Surrogate-model predictions

Formula & Functional & Remark & Result \\
\hline
WC-type ZrTe(11$\bar{2}$0) grown on AuCu3-type TmIn$_3$(111) & surrogate r²SCAN+rVV10 & - & ideal work of separation (W$_{sep}$) 1.5 J/m^2 \\
Im-3m Mo(110) on C2/c VS4(11-1) & surrogate r²SCAN+rVV10 & this method failed a lab check: work of separation & ideal work of separation (W$_{sep}$) 3.1 J/m^2 \\
rhombohedral LiPb(11$\bar{2}$0) grown on sillenite Bi$_{12}$SiO$_{20}$(110) & surrogate r²SCAN+rVV10 & this method failed a lab check: work of separation & ideal work of separation (W$_{sep}$) 1 J/m^2 \\
tetragonal LuVO$_4$(100) grown on hexagonal In$_2$Se$_3$(10$\bar{1}$0) & surrogate r²SCAN+rVV10 & - & ideal work of separation (W$_{sep}$) 0.4 J/m^2 \\
P63/mmc TaS2(0001) on P4/nmm SrTiN2(001) & surrogate r²SCAN+rVV10 & this method failed a lab check: work of separation & ideal work of separation (W$_{sep}$) 1.1 J/m^2 \\
trigonal BaSb$_2$O$_6$(11$\bar{2}$0) grown on orthorhombic Sn$_2$S$_3$(001) & surrogate r²SCAN+rVV10 & - & ideal work of separation (W$_{sep}$) 0.4 J/m^2 \\
α-Po(100) grown on tetragonal MoSi$_2$(001) & surrogate r²SCAN+rVV10 & - & ideal work of separation (W$_{sep}$) 1.7 J/m^2 \\
rhombohedral Pd$_{20}$Te$_7$(11$\bar{2}$0) grown on orthorhombic SrSn(010) & surrogate r²SCAN+rVV10 & - & ideal work of separation (W$_{sep}$) 1.5 J/m^2 \\
Im-3m Fe(111) on P-3m1 BaMg2As2(10-11) & surrogate r²SCAN+rVV10 & this method failed a lab check: work of separation & ideal work of separation (W$_{sep}$) 1.2 J/m^2 \\
rhombohedral AlF$_3$(01$\bar{1}$2) grown on orthorhombic GeSe(001) & surrogate r²SCAN+rVV10 & - & ideal work of separation (W$_{sep}$) 0.2 J/m^2 \\
Ta(110) on a B-terminated aluminium diboride-structured ScB$_2$(0001) substrate & surrogate r²SCAN+rVV10 & this method has passed no lab check, and failed one on pairs that react & separation work 7.7 J/m^2 \\
CsCl-type TbZn(110) grown on rhombohedral SrCN$_2$(01$\bar{1}$2) & surrogate r²SCAN+rVV10 & this method failed a lab check: work of separation & ideal work of separation (W$_{sep}$) 0.9 J/m^2 \\
Fd-3m YRh2(100) on Cmce Bi2TeO6(010) & surrogate r²SCAN+rVV10 & this method failed a lab check: work of separation & ideal work of separation (W$_{sep}$) 2.9 J/m^2 \\
orthorhombic BaPd(010) grown on tetragonal TiGa$_3$(101) & surrogate r²SCAN+rVV10 & - & ideal work of separation (W$_{sep}$) 1.6 J/m^2 \\
cubic LaRh$_2$(111) grown on trigonal SiO$_2$(10$\bar{1}$0) & surrogate r²SCAN+rVV10 & this method failed a lab check: work of separation & ideal work of separation (W$_{sep}$) 3 J/m^2 \\
hexagonal TaS$_2$(0001) grown on monoclinic Zn$_2$V$_2$O$_7$(110) & surrogate r²SCAN+rVV10 & this method failed a lab check: work of separation & ideal work of separation (W$_{sep}$) 0.3 J/m^2 \\
cubic GaP(110) grown on cubic InAs(110) & surrogate r²SCAN+rVV10 & - & ideal work of separation (W$_{sep}$) 0.8 J/m^2 \\
tetragonal ZrSiSe(001) grown on hexagonal Re(0001) & surrogate r²SCAN+rVV10 & - & ideal work of separation (W$_{sep}$) 1.6 J/m^2 \\
cubic LaAlO$_3$(110) grown on tetragonal ZrO$_2$(100) & surrogate r²SCAN+rVV10 & - & ideal work of separation (W$_{sep}$) 2 J/m^2 \\
cubic YB$_6$(110) grown on tetragonal TaO$_2$(101) & surrogate r²SCAN+rVV10 & - & ideal work of separation (W$_{sep}$) 2.3 J/m^2 \\
cubic Pd$_3$Sn(110) grown on trigonal La$_2$O$_3$(01$\bar{1}$1) & surrogate r²SCAN+rVV10 & this method failed a lab check: work of separation & ideal work of separation (W$_{sep}$) 1.2 J/m^2 \\
orthorhombic HfSi(210) grown on tetragonal CaMoO$_4$(001) & surrogate r²SCAN+rVV10 & this method failed a lab check: work of separation & ideal work of separation (W$_{sep}$) 1.5 J/m^2 \\
D8m V$_5$Si$_3$(110) grown on tetragonal Si$_3$Ge(112) [diamond structure (110)] & surrogate r²SCAN+rVV10 & this method failed a lab check: work of separation & ideal work of separation (W$_{sep}$) 3.4 J/m^2 \\
hexagonal Hf$_2$S(0001) grown on rock-salt InTe(111) & surrogate r²SCAN+rVV10 & - & ideal work of separation (W$_{sep}$) 2.6 J/m^2 \\
tetragonal Nb$_{21}$S$_8$(110) grown on fcc Rh(111) & surrogate r²SCAN+rVV10 & - & ideal work of separation (W$_{sep}$) 5.2 J/m^2 \\
Fm-3m Co(111) on Pm-3m Po(100) & surrogate r²SCAN+rVV10 & - & ideal work of separation (W$_{sep}$) 1.8 J/m^2 \\
bcc Cr(100) grown on rhombohedral RbSmSe$_2$(10$\bar{1}$1) & surrogate r²SCAN+rVV10 & this method failed a lab check: work of separation & ideal work of separation (W$_{sep}$) 0.8 J/m^2 \\
Cmcm Pd3S(001) on P21/c MoO2(10-1) & surrogate r²SCAN+rVV10 & - & ideal work of separation (W$_{sep}$) 1.1 J/m^2 \\
P63/mmc PtSb(10-11) on Im-3m Cs(110) & surrogate r²SCAN+rVV10 & - & ideal work of separation (W$_{sep}$) 1.1 J/m^2 \\
NaCl-type HoAs(100) grown on hexagonal Pt$_2$Si$_3$(10$\bar{1}$0) & surrogate r²SCAN+rVV10 & - & ideal work of separation (W$_{sep}$) 1.5 J/m^2 \\
β-Mo$_2$N(001) grown on orthorhombic NbB(010) & surrogate r²SCAN+rVV10 & - & ideal work of separation (W$_{sep}$) 4.2 J/m^2 \\
rhombohedral Pd$_{20}$Te$_7$(11$\bar{2}$0) grown on cubic SrPd$_2$(100) & surrogate r²SCAN+rVV10 & - & ideal work of separation (W$_{sep}$) 2.2 J/m^2 \\